Rough figures, taken from calculations and perturbed at random

wurtzite gallium mononitride, nearest-neighbor C_{Ga}–C_{Ga} pair
functional: approximate DFT-HSE06
acceptor ionization energy (0/-): 2.62 eV

indium gallium zinc oxide [P2/m, monoclinic], nearest-neighbor Hᵢ–V_{Zn} pair, long-range-ordered alloy
functional: approximate DFT-HSE06
remark: the host may rearrange around v_Zn–H_i(+1)
(+/-) transition level above the valence band: 1.09 eV

fluorite calcium difluoride, nearest-neighbor V_{F}–V_{F} pair
functional: approximate DFT-HSE06
(+/0) donor level above the valence band: 7.46 eV

cubic diamond (carbon), nearest-neighbor Hᵢ–As_{C} pair
functional: approximate DFT-HSE06
(+/0) donor level above the valence band: 2.61 eV

w-aluminium nitride, nearest-neighbor V_{N}–B_{Al} pair
functional: approximate DFT-HSE06
remark: B_Al–v_N can rearrange into a lower defect
(2+/+) double donor level above the valence band: 1.46 eV

alpha-quartz SiO2 [P3221], Ga on Si's site next to Sn on Si's site
functional: approximate DFT-HSE06
remark: some electrons of Ga_Si–Sn_Si(-2) may be the host's own
(-/2-) double acceptor level above the valence band: 7.18 eV

A-type lanthanum sesquioxide, nearest-neighbor Si_{La}–Hf_{La} pair
functional: approximate DFT-HSE06
remark: the host may rearrange around Hf_La–Si_La(+4); the host may rearrange around Hf_La–Si_La(+5)
(5+/4+) transition level above the valence band: 0.12 eV

beta-trisilicon tetranitride, nearest-neighbor Ge_{Si}–B_{Si} pair
functional: approximate DFT-HSE06
remark: some electrons of B_Si–Ge_Si(-3) may be the host's own
(-/3-) transition level above the valence band: 4.53 eV

diamond cubic elemental silicon [Fd3̄m, cubic], nearest-neighbor Se_{Si}–Au_{Si} pair
functional: approximate DFT-HSE06
(+/0) donor level above the valence band: 1.04 eV

alpha-aluminum(III) oxide [R3̄c, rhombohedral], nearest-neighbor Zr_{Al}–Cl_{O} pair
functional: approximate DFT-HSE06
(+/0) donor level above the valence band: 6.81 eV

monoclinic zirconium(IV) oxide, nearest-neighbor Y_{Zr}–Mg_{Zr} pair
functional: approximate DFT-HSE06
acceptor ionization energy (0/-): 1.11 eV

monoclinic hafnium(IV) oxide, nearest-neighbor Ti_{Hf}–Sr_{Hf} pair
functional: approximate DFT-HSE06
(2-/3-) triple acceptor level above the valence band: 4.54 eV

beta-gallium sesquioxide [C2/m, monoclinic], nearest-neighbor S_{O}–Al_{Ga} pair
functional: approximate DFT-HSE06
(2+/0) transition level above the valence band: 1.94 eV

4H-carborundum, pair made of vanadium replacing Si and As replacing Si
functional: approximate DFT-HSE06
(+/0) donor level above the valence band: 1.22 eV

bixbyite In2O3 [Ia-3], interstitial F next to interstitial F
functional: approximate DFT-HSE06
remark: F_i–F_i(+1) can rearrange into a lower defect; F_i–F_i(0) can rearrange into a lower defect; F_i–F_i can rearrange into a lower defect
(+/0) donor level above the valence band: -0.03 eV

magnesium monoxide [Fm3̄m, cubic], V_{Mg} center
functional: approximate DFT-HSE06
(2+/+) double donor level above the valence band: 0.33 eV

hafnon (hafnium(IV) silicate), nearest-neighbor Si_{Hf}–Si_{Hf} pair
functional: approximate DFT-HSE06
remark: Si_Hf–Si_Hf(+4) may not be converged
(4+/3+) transition level above the valence band: 0.05 eV

rutile SnO2 [P42/mnm], F on O's site next to N on O's site
functional: approximate DFT-HSE06
remark: F_O–N_O(+6) can rearrange into a lower defect; F_O–N_O(+6) may not be converged; F_O–N_O(+5) may not be converged; the host may rearrange around F_O–N_O(+5); the host may rearrange around F_O–N_O(+6)
(6+/5+) transition level above the valence band: 0.7 eV

rhombohedral LaAlO3 [R-3c], Ca on La's site next to Mg on Al's site
functional: approximate DFT-HSE06
remark: the host may rearrange around Ca_La–Mg_Al(+1)
(+/0) donor level above the valence band: 0.49 eV

HfZrO4 [Pc], Mg on Hf's site next to Ta on Hf's site, an ordered alloy
functional: approximate DFT-HSE06
remark: the host may rearrange around Mg_Hf–Ta_Hf(+2); the host may rearrange around Mg_Hf–Ta_Hf(+1)
(2+/+) double donor level above the valence band: 0.64 eV

zircon-type ZrSiO₄, V_{Zr} center
functional: approximate DFT-HSE06
remark: v_Zr(-4) may not be converged
(2-/4-) transition level above the valence band: 2.03 eV

zinc-blende ZnSe [F-43m], Li on Zn's site next to interstitial H
functional: approximate DFT-HSE06
(0/2-) transition level above the valence band: 2.45 eV

zinc-blende GaAs [F-43m], Ga on As's site next to Sn on Ga's site
functional: approximate DFT-HSE06
remark: Ga_As–Sn_Ga(+1) can rearrange into a lower defect; Ga_As–Sn_Ga(0) can rearrange into a lower defect
(+/0) donor level above the valence band: -0.17 eV

zincblende SiGe [F4̄3m, cubic], nearest-neighbor V_{Ge}–As_{Si} pair, long-range-ordered alloy
functional: approximate DFT-HSE06
remark: As_Si–v_Ge(-1) can rearrange into a lower defect; As_Si–v_Ge(-2) can rearrange into a lower defect
(-/2-) double acceptor level above the valence band: 0.74 eV